Surrogate-model predictions

Cmcm BaPd(010) deposited on Pm-3m BaSnO3(100) by estimated r2SCAN+rVV10 (remark: this method failed a lab check: work of separation) → work per unit area to separate the interface into two free surfaces 2.02 J m⁻²
Fd-3m Ge(110) deposited on F-43m TiCoSb(100) by estimated r2SCAN+rVV10 → work per unit area to separate the interface into two free surfaces 2.13 J m⁻²
P6/mmm YB2(10-11) deposited on R-3m BaSiF6(10-10) by estimated r2SCAN+rVV10 (remark: this method failed a lab check: work of separation) → work per unit area to separate the interface into two free surfaces 0.77 J m⁻²
TiN(001) on Ta-ended Ta2B(001) (CuAl2 structure) by estimated r2SCAN+rVV10 (remark: this method has passed no lab check, and failed one on pairs that react) → reversible work per unit area to separate the interface into two free surfaces 3.8 J m⁻²
P2_1/m HfTe3(001) deposited on Pm-3m YPd3(111) by estimated r2SCAN+rVV10 → work per unit area to separate the interface into two free surfaces 1.51 J m⁻²
I4_1md TaP(101) deposited on Fm-3m MgSe(100) by estimated r2SCAN+rVV10 (remark: this method failed a lab check: work of separation) → work per unit area to separate the interface into two free surfaces 0.81 J m⁻²
P2_1/m PbTi3O7(001) deposited on P-3m1 BaMg2As2(0001) by estimated r2SCAN+rVV10 → work per unit area to separate the interface into two free surfaces 1.07 J m⁻²
I4/mcm Hf2Ge(101) deposited on Pnma BaCu2S2(100) by estimated r2SCAN+rVV10 (remark: this method failed a lab check: work of separation) → work per unit area to separate the interface into two free surfaces 2.82 J m⁻²
Fd-3m ZrW2(100) deposited on C2/m NbSb2(001) by estimated r2SCAN+rVV10 → work per unit area to separate the interface into two free surfaces 3.94 J m⁻²
P6_3/mmc Ti2AlC(0001) deposited on Fm-3m Mg2Ge(110) by estimated r2SCAN+rVV10 (remark: this method failed a lab check: work of separation) → work per unit area to separate the interface into two free surfaces 2.69 J m⁻²
Fm-3m NdSb(100) deposited on Pbam Y4C5(010) by estimated r2SCAN+rVV10 → work per unit area to separate the interface into two free surfaces 1.44 J m⁻²
Fm-3m Rh(100) deposited on Pnma Cr3C2(001) by estimated r2SCAN+rVV10 → work per unit area to separate the interface into two free surfaces 5.86 J m⁻²
P-31m SrSb2O6(10-12) deposited on I4_1/a SrWO4(001) by estimated r2SCAN+rVV10 → work per unit area to separate the interface into two free surfaces 1.05 J m⁻²
Pm-3m LaSn3(111) deposited on P6_3/mcm Sc5Si3(0001) by estimated r2SCAN+rVV10 → work per unit area to separate the interface into two free surfaces 1.85 J m⁻²
Pnnm NiSb2(110) deposited on Fm-3m ScS(100) by estimated r2SCAN+rVV10 → work per unit area to separate the interface into two free surfaces 1.08 J m⁻²
P6_3/mcm Y5Si3(10-10) deposited on P6_3/mmc Ru2B3(10-10) by estimated r2SCAN+rVV10 → work per unit area to separate the interface into two free surfaces 3.74 J m⁻²